Estimated by a model fitted to DFT

Task: estimate the ML-estimated HSE06 result for interstitial Na next to interstitial Na in diamond cubic Si [Fd-3m].
Answer: complex binding energy (positive means attraction) for (Na_{i}–Na_{i}) (q = +2) formed from Na_{i} (q = +1) + Na_{i} (q = +1) -0.36 eV

Task: estimate the ML-HSE06 result for a Ti substitutional on Si adjacent to a Co interstitial defect in 4H-SiC [P6_3mc].
Answer: complex binding energy (positive means attraction) for neutral pair from neutral constituents 0.83 eV

Q: What does surrogate HSE06 give for a Li substitutional on Al adjacent to a Si substitutional on Al in alpha-Al2O3 [R-3c]?
A: The complex binding energy (positive means attraction) for (Li_{Al}–Si_{Al}) (q = +1) formed from Li_{Al} (q = 0) + Si_{Al} (q = +1) is 0.48 eV.

Q: What does estimated HSE06 give for a Ba substitutional on Hf adjacent to a Te substitutional on O in baddeleyite-type HfO2?
A: The complex binding energy (positive means attraction) for neutral pair from neutral constituents is 3.25 eV.

Task: estimate the surrogate HSE06 result for a Ge substitutional on Zr adjacent to a Cr interstitial defect in monoclinic ZrO2 [P2_1/c].
Answer: complex binding energy (positive means attraction) for (Ge_{Zr}–Cr_{i}) (q = +4) formed from Ge_{Zr} (q = +1) + Cr_{i} (q = +3) 0.32 eV

Task: estimate the estimated HSE06 result for a W substitutional on Ga adjacent to a K interstitial defect in alpha-GaN.
Answer: complex binding energy (positive means attraction) for (W_{Ga}–K_{i}) (q = +4) formed from W_{Ga} (q = +3) + K_{i} (q = +1) -1.29 eV